| Formula | Space group | Functional | Result |
|---|---|---|---|
| Ag$_6$AlTe$_2$ | P-62m | ML-DFT-r2SCAN | CIELAB lightness 76.3 |
| In$_5$Pt$_3$Ba$_2$ | P2/m | ML-DFT-r2SCAN | imaginary part of the interband dielectric function at 3 eV 8.4 |
| GaY$_8$Se$_4$S$_3$ | Fm-3 | ML-DFT-r2SCAN | density of states at the Fermi energy 0.309 per eV per atom |
| ordered La$_4$Zr$_{0.875}$Ti$_{0.125}$Se$_2$S | P4/mmm | ML-r²SCAN+rVV10 | ρ × λ (best axis) 24.1 ×10⁻¹⁶ Ω m² |
| CoCaSi$_2$O$_6$ | C2/c | ML-r²SCAN+U | average phonon frequency 462 cm⁻¹ |
| Co$_3$YN | Pm-3m | ML-DFT-r2SCAN | average volume per atom 12.2 Å^3/atom |
| Ca4Co8Si3Ge3Pd2 | P-4m2 | ML-DFT-r2SCAN | imaginary part of the interband dielectric function at 1.25 eV 28.4 |
| P63/mmc InGaO3(0001) on Pnma Ca2SiO4(110) | - | ML-r²SCAN+rVV10 | interfacial dipole 1.25 eV |